ML-HSE06 predicts that amorphous SiAlYO<sub>x</sub>N<sub>y</sub> (Si:Al:Y = 68:23:9, O:N = 95:5) (remark: a learned potential made the glass) has an estimated energy gap including band tails of 5.3 eV.

ML-HSE06 gives amorphous Ge<sub>0.39</sub>Si<sub>0.15</sub>As<sub>0.06</sub>Te<sub>0.09</sub>S<sub>0.31</sub> (remark: a learned potential made the glass) an estimated gap without tail states of 1.8 eV.

ML-HSE06 predicts that amorphous Ga<sub>0.18</sub>Ge<sub>0.04</sub>Se<sub>0.78</sub> (remark: a learned potential made the glass) has an estimated gap without tail states of 1.9 eV.

ML-r2SCAN gives amorphous Si50Mg26Sc24 oxynitride with 21% N (remark: a learned potential made the glass) an estimated energy gap including band tails of 3.4 eV.

ML-r2SCAN+D3 gives amorphous Si<sub>0.23</sub>As<sub>0.1</sub>Te<sub>0.67</sub> (remark: a learned potential made the glass) an estimated gap without tail states of 1.2 eV.

ML-r2SCAN+D3 predicts that amorphous Ge<sub>0.39</sub>Te<sub>0.46</sub>Se<sub>0.15</sub> (remark: a learned potential made the glass) has an estimated gap without tail states of 1.0 eV.

ML-r2SCAN+D3 gives amorphous As39Al9Te33Se19 (remark: a learned potential made the glass) an estimated gap without tail states of 1.2 eV.

ML-r2SCAN predicts that amorphous MgO<sub>x</sub>N<sub>y</sub> (O:N = 68:32) (remark: a learned potential made the glass) has an estimated energy gap including band tails of 2.0 eV.

ML-HSE06 predicts that amorphous As<sub>0.41</sub>Se<sub>0.59</sub> (remark: a learned potential made the glass) has an estimated gap without tail states of 2.2 eV.

ML-r2SCAN predicts that amorphous Al43Ta32La19Ga6 oxide (remark: a learned potential made the glass) has an estimated energy gap including band tails of 4.0 eV.

ML-r2SCAN predicts that amorphous Sr44Si35Al16Sc5 oxide (remark: a learned potential made the glass) has an estimated energy gap including band tails of 4.2 eV.

ML-HSE06 gives amorphous Si41Al39La20 oxide (remark: a learned potential made the glass) an estimated energy gap including band tails of 5.6 eV.

ML-r2SCAN gives amorphous Al43As42Y15 oxide (remark: a learned potential made the glass) an estimated energy gap including band tails of 3.8 eV.

ML-r2SCAN+D3 gives amorphous Ge31As14Te49S6 (remark: a learned potential made the glass) an estimated gap without tail states of 1.0 eV.

ML-r2SCAN+D3 predicts that amorphous Te<sub>0.76</sub>S<sub>0.24</sub> (remark: a learned potential made the glass) has an estimated gap without tail states of 0.9 eV.

ML-r2SCAN predicts that amorphous Si90Pu10 oxide (remark: a learned potential made the glass) has an estimated energy gap including band tails of 3.9 eV.